Estimates, from a fitted model

ML-estimated band gap [electronvolts]
FeAgSO: 1.11
Rb6Ba3Ga2W6O27: 4.13
neodymium dysprosium vanadium oxide (Nd0.7Dy0.3VO4): 3.49
InBi2S4Br0.01Cl0.99: 1.54
cesium tantalum gold carbide (Cs3Ta2AuC12): 2.17
CuH8SeO8: 3.51
Ba2Ca2V3Se5O22: 2.82
BaLiB5O9 (space group P21/c): 5.59
PIO4: 3.14
Bi3PSe5Cl2: 1.36
potassium indium iodide (K0.05In0.95I): 2.00
silver tungsten bismuth oxide (AgW2BiO8): 2.93
Ge2Sb2Se3S2: 1.19
FeGa2.87Al0.13: 0.41
Li2Tm2CdGeS7: 2.88
Cs2Hg3Sb2S8: 2.39
lithium niobium tantalum oxide (LiNb0.4Ta0.6O3): 4.05
Mg0.14Zn0.86Ga2O4: 4.57
Cs2WO0.6Cl5.4: 1.24
YAgS2: 2.59
CdSi0.4Ge0.6O3: 4.07
CoBiSCl2 (space group Cmcm): 1.37
Mg2Pb3C2N8: 2.21
PdCl4 (palladium tetrachloride): 1.42